Estimated by a model fitted to DFT

{"compound": "monoclinic ZrO2", "system": "Ni-on-Zr substitution as a nearest neighbour of Be on the Zr sublattice", "method": "ML-HSE06", "energy lowering upon pairing, Be_Zr(-1) + Ni_Zr(0) → Be_Zr–Ni_Zr(-1) [eV]": 1.08}
{"compound": "baddeleyite-type HfO2", "system": "nearest-neighbor pair of substitutional Mg on the Hf sublattice and Be in place of one Hf atom", "method": "ML-estimated HSE06", "binding energy (attraction positive) for Be_Hf(-2) + Mg_Hf(-2) → Be_Hf–Mg_Hf(-4) [eV]": -0.53}
{"compound": "monoclinic Ga2O3", "system": "Sr on the Ga sublattice immediately neighbouring Te on the O sublattice", "method": "estimated HSE06", "Fermi-level-dependent binding energy at the host's own trapped hole's level [eV]": 1.9}
{"compound": "zinc-blende AlAs", "system": "Ag on Al's site next to interstitial Cu", "method": "estimated HSE06", "binding energy for E_F pinned at the valence band's top [eV]": 0.25}
{"compound": "α-Al2O3", "space_group": "R-3c", "system": "S at a site normally held by O as a nearest neighbour of the F_O substitutional defect", "method": "surrogate HSE06", "Fermi-level-dependent binding energy at the valence band's top [eV]": -0.99}
{"compound": "alpha-quartz SiO2", "system": "Te at a site normally held by O as a nearest neighbour of Cu occupying one Si site", "method": "ML-predicted HSE06", "remark": "shallow levels aren't counted", "+1/0 level below the conduction band minimum [eV]": 5.3}
{"compound": "silicon", "system": "Mg_Si-O_i complex", "method": "ML-predicted HSE06", "remark": "shallow levels aren't counted", "0/-1 ionization level above the VBM [eV]": 1.01}
{"compound": "cubic Y2O3", "system": "Ag on Y's site next to Zr on Y's site", "method": "ML-estimated HSE06", "complex binding energy for total charge -2 [eV]": 0.28}
{"compound": "BN", "system": "interstitial Au atom in charge state 0, hexagonal", "method": "ML-HSE06", "migration barrier [eV]": 0.19}
{"compound": "wurtzite GaN", "system": "P on N's site next to Sn on Ga's site", "method": "estimated HSE06", "binding energy associated with P_N(0) + Sn_Ga(+1) → P_N–Sn_Ga(+1) [eV]": -0.06}
{"compound": "bixbyite In2O3", "system": "substitutional Mo on the In sublattice beside a Br_O substitution", "method": "ML-HSE06", "binding energy of the complex formed via Br_O(+1) + Mo_In(+2) → Br_O–Mo_In(+3) [eV]": -0.84}
{"compound": "TaN", "system": "Sb(N) diffusing via V(N), WC-type", "method": "ML-estimated r2SCAN", "diffusion barrier [eV]": 5.39}
{"compound": "wurtzite AlN", "system": "Ba_Al-Be_i complex", "method": "estimated HSE06", "remark": "shallow levels aren't counted", "ε(+1/-1) above the valence band maximum [eV]": 4.64}
{"compound": "wurtzite BeO", "space_group": "P63mc", "system": "S replacing an O atom beside B at a Be site", "method": "ML-predicted HSE06", "binding energy of the neutral pair [eV]": 1.41}
{"compound": "SiGe", "space_group": "F-43m", "system": "vanadium migration by the interstitial mechanism, ordered zinc-blende, charge +2", "method": "surrogate r²SCAN", "migration barrier [eV]": 1.44}
{"compound": "rock-salt MgO", "system": "Sn_Mg-V_O pair", "method": "surrogate HSE06", "remark": "shallow levels aren't counted", "CBM-referenced depth of ε(+1/0) [eV]": 1.75}
{"compound": "zinc-blende GaAs", "space_group": "F-43m", "system": "Ga_As substitution next to substitutional Lu on the Ga sublattice", "method": "ML-predicted HSE06", "binding energy (positive if they attract) (between neutral defects) [eV]": 0.32}
{"compound": "ZrSiO4", "system": "diffusing Ge interstitials in charge state -2, zircon-type", "method": "estimated HSE06", "migration barrier [eV]": 0.79}
{"compound": "beta-Si3N4", "space_group": "P63/m", "system": "Hf on Si's site next to interstitial C", "method": "estimated HSE06", "energy released by the reaction Hf_Si(0) + C_i(+1) → Hf_Si–C_i(+1) [eV]": 0.58}
{"compound": "GeO2", "space_group": "P3121", "system": "Pt in interstitial configuration in charge state +1, α-quartz", "method": "ML-predicted r2SCAN", "migration barrier [eV]": 0.65}
{"compound": "zircon-type HfSiO4", "system": "C on O's site next to Fe on Si's site", "method": "surrogate HSE06", "remark": "shallow levels aren't counted", "ε(-1/-2) − E_V [eV]": 4.43}
{"compound": "HfZrO4", "space_group": "Pc", "system": "As on Zr's site next to Be on Zr's site, an ordered alloy", "method": "ML-predicted HSE06", "fixed-charge binding energy for As_Zr(+1) + Be_Zr(-2) → As_Zr–Be_Zr(-1) [eV]": 0.79}
{"compound": "tetragonal SrTiO3", "system": "P_Ti-N_i complex", "method": "ML-HSE06", "complex binding energy for total charge 0 [eV]": 0.46}
{"compound": "4H-SiC", "system": "single F interstitial with one Mo atom in place of a host C atom as its nearest neighbour", "method": "estimated HSE06", "remark": "shallow levels aren't counted", "transition level for +1/0 relative to the VBM [eV]": 1.97}
{"compound": "C", "space_group": "Fd-3m", "system": "one F atom in place of a host C atom next to S at a site normally held by C", "method": "estimated HSE06", "remark": "shallow levels aren't counted", "thermodynamic charge transition level (0/-1) from the valence band [eV]": 3.46}
{"compound": "orthorhombic Si2N2O", "system": "Sr substituting for Si as a nearest neighbour of Cl at a site normally held by O", "method": "ML-estimated HSE06", "binding energy (positive if they attract) (Cl_O(-1) + Sr_Si(-2) → Cl_O–Sr_Si(-3)) [eV]": -0.13}
{"compound": "zinc-blende InP", "system": "substitutional As on the In sublattice next to substitutional K on the In sublattice", "method": "ML-predicted HSE06", "remark": "shallow levels aren't counted", "energy of the +2/+1 transition above the valence band top [eV]": 0.03}
{"compound": "wurtzite ZnO", "space_group": "P63mc", "system": "Ag_Zn-I_O complex", "method": "ML-estimated HSE06", "remark": "shallow levels aren't counted", "transition level above valence band (+1/0) [eV]": 0.98}
{"compound": "anatase TiO2", "system": "Sr on Ti's site next to interstitial Na", "method": "estimated HSE06", "remark": "shallow levels aren't counted", "thermodynamic charge transition level (+1/-1) from the valence band [eV]": 1.3}
{"compound": "alpha-SnO", "system": "O vacancy defect adjacent to a vanadium interstitial", "method": "estimated HSE06", "binding energy Eb (Fermi level at the conduction band minimum, isolated defects minus complex) [eV]": 0.94}
{"compound": "cubic Sc2O3", "system": "complex of substitutional La on the Sc sublattice and substitutional N on the O sublattice", "method": "ML-estimated HSE06", "binding energy (positive if they attract) (La_Sc(0) + N_O(+1) → La_Sc–N_O(+1)) [eV]": 0.3}
{"compound": "2H-WS2", "space_group": "P63/mmc", "system": "Li_W-N_S complex", "method": "ML-estimated HSE06", "binding energy evaluated at mid-gap [eV]": -0.13}